# Estimates from a network trained on simulations

At the ML-r2SCAN+D4 level, B2S3 (boron trisulfide) (No. 9) (temperature: 300) shows a κ_L (avg., isotopically pure, 300 K, r2SCAN-BTE) of 40 W/mK.
At the ML-DFT (r2SCAN) level, v(Ni)^{0} in Ho4Al35Ni17Rh7 (No. 1) (Ni-rich) shows an E_f of 1.0 eV.
According to ML-r2SCAN+rVV10, C7H8MgN4O3 (No. 2) has a bulk modulus B_0 of 21 GPa.
At the ML-DD-RSH-CAM level, Mg on Al's site in CuAlTe2 (I-42d) (remark: further charges may be stable) shows an acceptor level (0/-1) above E_v of 0.1 eV.
At the ML-DFT (r2SCAN) level, TiN on InP(001) shows an interfacial energy of 1.6 J/m².
At the ML model of a dielectric-dependent hybrid with spin–orbit coupling level, the SrHf0.5Ti0.5O3–PbHfO3 heterointerface on LaScO3(001) (remark: this method failed a lab check) shows a ΔE_v (SrHf0.5Ti0.5O3 relative to PbHfO3) of -0.9 eV.
According to ML-DFT (r2SCAN), W2Zn3Si(11-20) (No. 166) has a work function Φ of 4.6 eV.
According to ML-DFT (r2SCAN), Pd2NaO (No. 164) has a shear modulus G of 33 GPa.
According to ML-r2SCAN+rVV10, amorphous SiB7.667C16.667N8 (3.399 g/cc) (remark: a learned potential made the glass) has an energy of formation of 0.1 eV/atom.
At the ML model of a dielectric-dependent hybrid with spin–orbit coupling level, the BiGa0.75Sc0.25O3–YScO3 heterointerface on SrTiO3(001) (remark: this method failed a lab check) shows a ΔE_c (YScO3 relative to BiGa0.75Sc0.25O3) of 2.5 eV.
At the ML-r2SCAN+rVV10 with HSE06 band edges level, a PtTe contact to monolayer GaSe (remark: this method failed a lab check) shows an n-SBH of 1.4 eV.
According to an ML model of a learned potential, amorphous Ge27As14Se33Te26 has a ρ_mass of 4.7 g cm⁻³.
At the ML-DFT (r2SCAN) level, RhPtAu2(021) (No. 59) shows a specific surface energy of 1.4 J/m².
At the ML-DFT (r2SCAN) level, Au2CaP2O7(01-12) (No. 164) shows an E_vac − E_VBM of 5.9 eV.
According to an ML model of a dielectric-dependent hybrid with spin–orbit coupling, the NaNb0.75Sb0.25O3–LaAl0.25Sc0.75O3 heterointerface on KNbO3(001) (remark: this method failed a lab check) has a ΔE_c (LaAl0.25Sc0.75O3 relative to NaNb0.75Sb0.25O3) of 3.0 eV.
At the ML-hybrid DFT (HSE06) level, PbCaS6 (No. 5) shows a predicted bandgap of 1.7 eV.